K6ZnSn3Hg7Te17 in P-1 (at 300 K) was studied in ML-r2SCAN+rVV10, where its coherences' conductivity κ_C as a percentage of total lattice thermal conductivity equals 39.8.

Within ML-r2SCAN+rVV10, BaCaCdSn2Sb4 in P-1, no. 2 (at 300 kelvin) is found to have a coherences' conductivity κ_C as a percentage of total lattice thermal conductivity of 17.8.

Within ML-DFT-r2SCAN, Li2Zn3O4 in C2/c, no. 15 (at 300 kelvin) is found to have a coherences' conductivity κ_C as a percentage of total lattice thermal conductivity of 4.3.

Within ML-DFT-r2SCAN, kesterite-type copper cadmium tin sulfide (at 300 kelvin) is found to have a coherences' conductivity κ_C as a percentage of total lattice thermal conductivity of 2.1.

Ag2Hg2SiS5 in P-4, no. 81 (at 300 kelvin) was studied in ML-DFT-r2SCAN, where its coherences' conductivity κ_C as a percentage of total lattice thermal conductivity equals 40.2.

Within ML-DFT-r2SCAN, Ca2SiB2O7 in P-421m, no. 113 (at 300 kelvin) is found to have a coherences' conductivity κ_C as a percentage of total lattice thermal conductivity of 5.6.

Within ML-r2SCAN+rVV10, Na2InGaTe2S2 in C2, no. 5 (at 300 kelvin) is found to have a coherences' conductivity κ_C as a percentage of total lattice thermal conductivity of 11.8.

SrSb2O4 in C2/m, no. 12 (at 300 kelvin) was studied in ML-r2SCAN+rVV10, where its coherences' conductivity κ_C as a percentage of total lattice thermal conductivity equals 5.9.